Predictions of a model fitted to DFT for real and hypothetical materials.

## PbSiO3 [C2/c], (20-1) surface
ML-r2SCAN+rVV10 results
surface energy: 0.70 J/m²

## Na2ThTe3 [C2/m], at 300 K
ML-DFT (r2SCAN) results
isotopically pure lattice thermal conductivity: 0.97 W/(m K)

## In0.625Al0.1875Ga0.1875As/CdS, pseudomorphic on Ge(110)
ML-HSE06 + SOC results
remark: this method failed a lab check
electron barrier from the first layer into the second: -0.31 eV

## Er2CuO4 [I4/mmm, tetragonal]
ML-DFT (r2SCAN) results
mean linear thermal expansion at 300 K: 10.2 ppm/K

## Fm-3m RbBr(100) on P42/mnm MgF2(110)
ML-r2SCAN+rVV10 with HSE06 band edges results
valence offset (film less substrate): 3.84 eV

## Ca2SnTiN4 [Pm]
ML-DFT (r2SCAN) results
hole mass: 1.14 m_e

## glassy Zr22.6La16.4O43.3N17.7
ML-DFT (r2SCAN) results
remark: a learned potential made the glass
static dielectric constant: 26.8

## amorphous Nb64H36 at 1.948 g/cm³
ML-r2SCAN+rVV10 results
remark: a learned potential made the glass
Young's modulus: 128 GPa

## Ta8InTe [Cmcm, orthorhombic]
ML-r2SCAN+rVV10 results
predicted band gap: 0.00 eV

## Au2O3 (100)/Ca2Ge (011), lattice match 2
ML-r2SCAN+rVV10 results
remark: this method failed a lab check
work of separation: 4.57 J/m²

## yttrium indium oxide (YInO3) [R-3c, rhombohedral]
ML-DFT (r2SCAN) results
mean electron effective mass: 0.39 electron masses

## Ni3AlB [R-3c, rhombohedral]
ML-DFT (r2SCAN) results
shear modulus: 66 GPa

## YTi3 [P6/mmm], (11-21) surface
ML-r2SCAN+rVV10 results
surface energy: 1.75 J/m²

## SrCuSbS3(10-1) surface [P21/m, monoclinic], from the bulk band edges
ML-hybrid DFT (HSE06) results
ionization potential: 4.32 eV

## Ni2GaSb [Cmcm, orthorhombic]
ML-DFT (r2SCAN) results
plasma frequency: 5.29 eV

## SnW2O8(0001) surface [P-3m1, trigonal]
ML-DFT (r2SCAN) results
ionization potential: 9.55 eV